Rough figures, taken from calculations and perturbed at random

Au on Si's site next to interstitial Na in silicon was studied in approximate HSE06 (remark: at or just beyond a band edge in HSE06), where its transition level for +2/+1 relative to the VBM equals 0.1 eV.
The C interstitial and Ge substituting for C side by side in diamond was studied in approximate HSE06, where its binding energy (positive if they attract) (Ge_C(0) + C_i(0) → Ge_C–C_i(0)) equals 1.47 eV.
A nearest-neighbor pair of a V_Si vacancy and titanium in place of one silicon atom in 4H-SiC was studied in approximate HSE06 (remark: Ti_Si–v_Si(-4) may not be converged; Ti_Si–v_Si can rearrange into a lower defect), where its ε(-3/-4) above the valence band maximum equals 3.74 eV.
Within approximate HSE06, a vacancy on the Si sublattice and the O_N substitutional defect side by side in Si2N2O [Cmc21] (remark: O_N–v_Si(-3) may not be converged; O_N–v_Si can rearrange into a lower defect; v_Si(-4) may not be converged; v_Si can rearrange into a lower defect) is found to have a fixed-charge binding energy for O_N(+1) + v_Si(-4) → O_N–v_Si(-3) of 5.31 eV.
Within approximate HSE06, B on Mg's site next to Ti on Mg's site in MgO [Fm-3m] (remark: B_Mg–Ti_Mg can rearrange into a lower defect) is found to have a +2/+1 level, VBM-referenced of 5.02 eV.
Within approximate HSE06, niobium at a titanium site beside a Mg_Ti substitution in anatase TiO2 [I41/amd] (remark: the host may rearrange around Mg_Ti–Nb_Ti(+2); the host may rearrange around Mg_Ti–Nb_Ti(+1)) is found to have a transition level above valence band (+2/+1) of 1 eV.
The Ca_Hf-Lu_Hf pair in monoclinic HfO2 was studied in approximate HSE06 (remark: the host may rearrange around Ca_Hf–Lu_Hf(+1); the host may rearrange around Ca_Hf–Lu_Hf(0)), where its transition level for +1/0 relative to the VBM equals -0.42 eV.
A Na atom occupying a Cd site paired with P on the Te site in zinc-blende CdTe [F-43m] was studied in approximate HSE06, where its transition level above valence band (-1/-2) equals 1.03 eV.
Within approximate HSE06, a nearest-neighbor pair of a vacant oxygen site and a Mg_Si substitution in α-quartz SiO2 is found to have a 0/-1 thermodynamic level below the CBM of 2.96 eV.
Diffusing Cl interstitials, q = +1 in BAs [F-43m] (zinc-blende) was studied in approximate r2SCAN, where its hopping barrier for long-range diffusion (in all three dimensions) equals 1.34 eV.
A single Mg atom replacing Al immediately neighbouring N at a site normally held by O in θ-Al2O3 [C2/m] was studied in approximate HSE06, where its defect-pair binding energy for Mg_Al(-1) + N_O(0) → Mg_Al–N_O(-1) equals 0.02 eV.
Within approximate HSE06, interstitial N atoms in charge state 0 in InP [F-43m] (zinc-blende, unpaired electrons: 1) (remark: In r2SCAN, at the highest saddle, a mostly filled level lies 0.20 eV above the host's conduction edge, so with that method's gap the defect may not hold this charge there) is found to have a migration enthalpy (in all three dimensions) of 1.42 eV.